# Estimates from a network trained on simulations for materials that may not exist (not first-principles results)

With an ML model of the study of a defect (r²SCAN+rVV10, against HSE06's band edges), we obtain for Ag_{i} in Sr3PdAs2 (space group Pnma, No. 62) (remark: further charges may be stable) a defect's formation energy in mid-gap, under the growth that favours it of 1.57 eV.
Calculations on La_{Ba} in BaCuScTe2Se (space group Cmcm, No. 63) (optimal growth conditions for forming the defect) with ML-r²SCAN+rVV10 with HSE06 band edges (remark: further charges may be stable) yield a formation energy with Fermi level in mid gap of 0.39 eV.
Calculations on Li_{i} in BaSm2PtO5 (space group P4/mbm, No. 127) (optimal growth conditions for forming the defect) with ML-r²SCAN with HSE06 band edges (remark: further charges may be stable) yield a formation energy with Fermi level in mid gap of 2.23 eV.
Calculations on S_{i} in Lu2ZrS5 (space group Pnma, No. 62) (optimal growth conditions for forming the defect) with ML-r²SCAN with HSE06 band edges (remark: further charges may be stable) yield a formation energy with Fermi level in mid gap of 1.97 eV.